Note: every value here is a machine-learned estimate of the named method's result; none was calculated or measured. Some random noise has been added.

In the case of an extra Ag atom between lattice sites at the plane of contact between V (bcc) and Si(110) (remark: an idealized interface), the segregation energy from ML-predicted DFT (r2SCAN) is -2.3 eV.
We report the ML-predicted DFT (r2SCAN) segregation energy per atom (most stable interface position minus a position inside the semiconductor) for the TaGe2/Ge(111) heterointerface hosting a single Co interstitial (remark: an idealized interface) as -2.5 eV.
Turning to Nb<sub>i</sub>–As<sub>Sn</sub> in α-SnO (P4/nmm), the ML-predicted hybrid DFT (HSE06) binding energy (positive if they attract) (between neutral defects) amounts to about 0.8 eV.
ML-predicted DFT (r2SCAN) puts the segregation energy (best interface site versus semiconductor bulk, negative values favour pile-up) for one Pd atom in an interstitial position at the interface of Si(111) with an overlayer of LaSe (remark: an idealized interface) at about -1.44 eV.
Density functional theory with ML-predicted hybrid DFT (HSE06) puts the neutral-interstitial binding energy for the Zr_i defect trapped by a cluster of two In substituted next to a vacancy in diamond cubic Si (Fd-3m) at 2.0 eV.
Density functional theory with ML-predicted hybrid DFT (HSE06) puts the complex binding energy (neutral pair from neutral constituents, energy released on pairing) for a single vacancy neighboring the iron interstitial in α-Ge at 3.6 eV.
